Estimates from a network trained on simulations for possibly hypothetical materials

According to ML-r²SCAN, SrAu4Mg2Al (R-3m, rhombohedral) has a spin-orbit-corrected cohesive energy E_coh of 3.49 eV/atom.